Within ML-DFT-r2SCAN, Al15Fe2Pt5Rh2 (space group #2) is found to have an ε_2 at 633 nm of 18.